ML-DFT (r2SCAN) gives TiMnIrGe (F-43m) a hole mass of 0.4 m₀. ML-r²SCAN+rVV10 predicts that Sr6Ac4Po3Te3N4 (P4mm) has a hole mass of 0.7 m₀. ML-r²SCAN+rVV10 predicts that B3MoAs11S9 (Pc) has a hole mass of 2.3 m₀. ML-r²SCAN+rVV10 gives Sn3PdS8 (Amm2) a hole mass of 1.0 m₀. ML-DFT (r2SCAN) predicts that BaBe4Si2As2P4 (P-1) has a hole mass of 0.5 m₀. ML-r²SCAN+U+rVV10 predicts that CdMn3O10 (R-3c) has a hole mass of 12 m₀. ML-r²SCAN+rVV10 predicts that Sr3PbTe4 (Pmmm) has a hole mass of 0.5 m₀. ML-r²SCAN+rVV10 gives FrPt2Te3 (R-3m) a hole mass of 0.9 m₀. ML-r²SCAN+rVV10 gives Ba6Mn3Te6Br2F16 (Cc) a hole mass of 2.0 m₀. ML-r²SCAN, averaged at 300 K, over all directions gives Mg15CdS16 (P-42m) a ⟨m_h*⟩ of 1.8 m₀. ML-r²SCAN+rVV10 predicts that C26H18Cl2Si2Pd (P-1) has a hole mass of 11 m₀. ML-r²SCAN+rVV10 gives CsH4C5N5O4 (R-3c) a hole mass of 14 m₀. an ML model of a calculation of effective masses (r²SCAN on HSE06's structure, without spin-orbit coupling) gives C16H24CoKO10 (R3) a ⟨m_h*⟩ of 26 m₀. ML-DFT (r2SCAN) gives Pr3GeO5(AsO4) (Cm) a hole mass of 6 m₀. ML-DFT (r2SCAN) gives NaGaOS (Pmc21) a hole mass of 1.6 m₀. ML-DFT (r2SCAN) gives Li5GaF8 (P4332) a hole mass of 19 m₀. ML-DFT (r2SCAN) predicts that ZnGa2S4 (P-1) has a hole mass of 1.1 m₀. ML-r²SCAN+U gives Cs3BaMo2F12 (Fm-3m) a hole mass of 20 m₀. ML-r²SCAN+rVV10 gives Ca3MgSnTe5 (P63mc) a hole mass of 0.5 m₀. ML-r²SCAN+rVV10 gives Mn22H36P2O8S2 (P-1) a hole mass of 12 m₀. ML-DFT (r2SCAN) predicts that LaHS (P-6m2) has a hole mass of 0.7 m₀. ML-r²SCAN+rVV10 predicts that Na8HgTe4 (P4/mmm) has a hole mass of 1.0 m₀. ML-r²SCAN+rVV10 predicts that InAl2BiSb2 (Imm2) has a hole mass of 0.31 m₀. ML-r²SCAN+U predicts that SeIr(SiO4)2 (C2/m) has a hole mass of 2.8 m₀. ML-r²SCAN+rVV10 predicts that CsPaTeO6 (Imma) has a hole mass of 2.0 m₀. ML-r²SCAN+U gives CaCo4(TeO3)4Cl2 (C2/c) a hole mass of 11 m₀. ML-r²SCAN+U+rVV10 predicts that TlLi2TiCl6 (P-1) has a hole mass of 7 m₀. ML-r²SCAN+U+rVV10 gives In2CrBr2F2 (P21/c) a hole mass of 2.7 m₀. ML-DFT (r2SCAN) predicts that Re3Ge6W2O24 (P63/mmc) has a hole mass of 5 m₀. ML-DFT (r2SCAN) gives RbBiMo2O8 (I-4m2) a hole mass of 1.8 m₀. ML-DFT (r2SCAN) gives Cs2NaAlH6 (Fm-3m) a hole mass of 1.4 m₀. ML-r²SCAN+U predicts that InWTe4 (P21/c) has a hole mass of 1.2 m₀.